None of the values below was calculated or measured; each is a machine-learned estimate of what the named method would yield. Some random noise has been added.

The ML-predicted r2SCAN value of the impurity-modified work of separation for rutile-type IrO2(110) covered first with C at an areal density of 5.0 nm^-2 and then with Ni(111) (remark: not checked against measurements) is 2.13 J/m2.
Q: What is the ML-predicted r2SCAN relaxed interfacial work of separation for Ga(010) on Sr-ended cubic perovskite-type SrVO3(001) with 4.1e14 N atoms per square centimetre trapped beneath the film (remark: not checked against measurements)? A: 0.5 J/m².
The short answer is that the ML-predicted r2SCAN relaxed work of adhesion for Al-ended Ti2AlC(0001) (211 MAX structure) covered first with 1.29 ML of Zr and then with Sr(111) (remark: not checked against measurements) is 1.48 J/m2.
The ML-predicted r2SCAN result for the relaxed work of separation of the Ta(110)/C54-type TiSi2(010) interface after the addition of 7.9 atoms of B per square nanometre (remark: not checked against measurements) is about 4.4 J/m2.
For the TiN(001)/B-ended Ta2B(001) (CuAl2 structure) interface after the addition of C at 0.44 monolayer coverage (remark: this method has passed no lab check, and failed one on pairs that react), the work of adhesion (energy per area to part the interface into relaxed surfaces, leaving the impurity where the energy is lower) expected from ML-predicted r2SCAN+rVV10 is 1.0 J/m2.
Next is Ag(001) on rock salt-type VC(001) with S at 0.40 monolayer coverage trapped beneath the film (remark: not checked against measurements), where ML-predicted r2SCAN puts the relaxed interfacial work of separation at 0.5 J/m2.
Next is the Sb(0001)/Ni2Si(100) (Co2Si structure) junction incorporating 8.5 atoms of N per square nanometre (remark: this method has passed no lab check, and failed one on pairs that react), where ML-predicted r2SCAN+rVV10 puts the relaxed work of separation (impurity left on the energetically preferred surface) at 0.5 J/m2.
If ML-predicted r2SCAN+rVV10 is used for the In(101)/C-ended ζ-Fe2N-type W2C(110) interface with F at 1/4 monolayer coverage (remark: this method has passed no lab check, and failed one on pairs that react), the resulting separation energy per unit area (after relaxation, impurity kept on the side that minimizes the energy) is 1.4 J/m2.
Based on ML-predicted r2SCAN+rVV10, the separation energy per unit area (after relaxation, impurity kept on the side that minimizes the energy) for the Au(001)/rutile-type GeO2(100) interface with O at 13.2 atoms per nm² (remark: this method failed a lab check: a work of adhesion's change between two substrates) is estimated at 0.4 J/m2.
The relaxed work of adhesion obtained with ML-predicted r2SCAN for the Ni(111)/LaInO3(100) (orthorhombic perovskite structure) boundary decorated with S at 0.59 monolayer coverage (remark: not checked against measurements) is about 0.1 J/m².
Checked the ML-predicted r2SCAN+rVV10 work of adhesion (energy per area to part the interface into relaxed surfaces, leaving the impurity where the energy is lower) for W(110) bonded to Ti-ended Mn5Si3-type Ti5Si3(0001) with B at an areal density of 10.5 nm^-2 in between (remark: this method has passed no lab check, and failed one on pairs that react) and got 5.4 J/m2.
The relaxed separation work obtained with ML-predicted r2SCAN+rVV10 for B-ended TiB2(0001) (aluminium diboride structure) covered first with N at 9.0 atoms per nm² and then with Ir(111) (remark: this method has passed no lab check, and failed one on pairs that react) is about 1.7 J/m2.
Density functional theory with ML-predicted r2SCAN puts the separation energy per unit area (after relaxation, impurity kept on the side that minimizes the energy) for the Pb(111)/Ti-ended Ti2AlC(0001) (211 MAX structure) interface with H at an areal density of 8.3 nm^-2 (remark: not checked against measurements) at 1.3 J/m2.
Next is the interface between Co(0001) and BaO(001) (rock salt structure) containing 1/2 ML of Cl (remark: not checked against measurements), where ML-predicted r2SCAN puts the relaxed work of separation (impurity left on the energetically preferred surface) at about 0.4 J/m2.
For the Au(111)/Nb-ended aluminium diboride-type NbB2(0001) interface after the addition of F impurities at 7.0e14 cm⁻² (remark: this method has passed no lab check, and failed one on pairs that react), we find the ML-predicted r2SCAN+rVV10 relaxed work of separation (cost per unit area of detaching the film, with the impurity on the more favourable face) to be 1.7 J/m2.
Next is Au(001) on IrO2(110) (rutile structure) with a sheet density of 3.8e14 C atoms per cm² where the two meet (remark: not checked against measurements), where ML-predicted r2SCAN puts the interfacial work of separation at about 1.0 J/m2.
Density functional theory with ML-predicted r2SCAN puts the relaxed work of separation (cost per unit area of detaching the film, with the impurity on the more favourable face) for Re(0001) deposited over B impurities at 5.3e14 cm⁻² on baddeleyite-type ZrO2(-111) (remark: not checked against measurements) at about 1.2 J/m2.
